These calculated values have been blurred a little, so none is exact.

For a system consisting of SiGe(110) (F-43m) covered by Sb2S3(100) (Pnma), the approximate r2SCAN+rVV10 with HSE06 band edges VBM of Sb2S3 relative to SiGe is about -1.55 eV.
In the approximate r2SCAN+rVV10 with HSE06 band edges description of CuAlS2(101) (I-42d) covered by CsS(011) (Immm), the VBM of CsS relative to CuAlS2 is -0.4 eV.
Checked the approximate r2SCAN+rVV10 with HSE06 band edges VBM of LuNbO4 relative to SnSe for SnSe(100) (Pnma) covered by LuNbO4(22-1) (C2/c) and got -3.74 eV.
The value we adopt for the approximate r2SCAN+rVV10 with HSE06 band edges VBM of HfS2 relative to SiS2 of SiS2(100) (Ibam) covered by HfS2(0001) (P-3m1) is 0.09 eV.
Going by approximate r2SCAN+rVV10 with HSE06 band edges, the VBM of ScAlN2 relative to CaO for CaO(100) (Fm-3m) covered by ScAlN2(010) (Pmc2_1) [wurtzite (10-10)] should be 1.3 eV.
The short answer is that the approximate r2SCAN+rVV10 with HSE06 band edges VBM of BaNiF6 relative to CuInO2 for CuInO2(01-12) (R-3m) covered by BaNiF6(11-20) (R-3m) is about -2.71 eV.
Approximate r2SCAN+rVV10 with HSE06 band edges puts the VBM of BN relative to MgGeAs2 for MgGeAs2(001) (I-42d) covered by BN(100) (F-43m) at about -1.66 eV.
Method: approximate r2SCAN+rVV10 with HSE06 band edges; property: VBM of ZnTe relative to SiO2; structure: F-43m ZnTe(110) on P41212 SiO2(100); value: 3.3 eV.
The approximate r2SCAN+rVV10 with HSE06 band edges number for the VBM of CuGaO2 relative to NiO of R-3m CuGaO2(01-12) on Fm-3m NiO(100) is about 1.6 eV.
Going by approximate r2SCAN+rVV10 with HSE06 band edges, the VBM of CaZn2As2 relative to BeSe for BeSe(110) (F-43m) covered by CaZn2As2(0001) (P-3m1) should be about 1.60 eV.
For reference, the approximate r2SCAN+rVV10 with HSE06 band edges VBM of V2O5 relative to CaSc2O4 for CaSc2O4(100) (Pnma) covered by V2O5(001) (P2_1/m) is about -2.2 eV.
